Estimates only: a machine-learned model predicted what each named method would give, and no value below is a calculation or measurement. Some random noise has been added.

Next is TiSi-ended Mn5Si3-type Ti5Si3(10-11) covered first with 5.7 atoms/nm² of B and then with In(101) (remark: this method has passed no lab check, and failed one on pairs that react), where surrogate r2SCAN+rVV10 puts the interfacial work of separation at about 1.8 J/m2.
With the surrogate r2SCAN+rVV10 functional, the relaxed separation energy per unit area for the TiN(001)/Fe2P-type Pd2Si(11-21) stack with a sheet density of 8.5e14 Zr atoms per cm² between the layers (remark: this method has passed no lab check, and failed one on pairs that react) works out to 3.0 J/m2.
Q: What is the surrogate r2SCAN relaxed work of adhesion for Li(110) on wurtzite-type ZnO(10-10) with Ti at 13.9 atoms per nm² between them (remark: not checked against measurements)? A: 1.58 J/m2.
For a system consisting of the Ir(001)/Fe2P-type Pd2Si(10-11) interface after the addition of Cl at an areal density of 11.0 nm^-2 (remark: this method has passed no lab check, and failed one on pairs that react), the surrogate r2SCAN+rVV10 interfacial work of separation (both surfaces relaxed, impurity retained by the one that binds it more strongly) is 1.24 J/m².
Checked the surrogate r2SCAN+rVV10 relaxed work of separation (cost per unit area of detaching the film, with the impurity on the more favourable face) for TiN(001) on rock salt-type TaN(001) with S at 3.9 atoms per nm² trapped beneath the film (remark: this method has passed no lab check, and failed one on pairs that react) and got 1.28 J/m2.
The surrogate r2SCAN+rVV10 functional places the interfacial work of separation for Cu(001) on wurtzite-type ZnO(10-10) with Cl at a dose of 8.0e14 cm^-2 where the two meet (remark: this method failed a lab check: a work of adhesion's change between two substrates) at about 0.4 J/m2.
When an interface holding F at an areal density of 11.5 nm^-2 between Pt(111) and rutile-type RuO2(110) (remark: this method has passed no lab check, and failed one on pairs that react) is treated with surrogate r2SCAN+rVV10, the relaxed film-substrate work of separation is 1.6 J/m2.
For a system consisting of the Os(0001)/TiO2(100) (rutile structure) boundary decorated with a sheet density of 7.4e14 Mn atoms per cm² (remark: this method failed a lab check: a work of adhesion's change between two substrates), the surrogate r2SCAN+rVV10 interfacial work of separation is 2.3 J/m2.
When a film of Sc(0001) on VB(111) (CrB structure) with F at an areal density of 5.7 nm^-2 at the interface (remark: not checked against measurements) is treated with surrogate r2SCAN, the work of separation (relaxed, with the impurity staying on whichever surface gives the lower energy) is about 2.7 J/m².
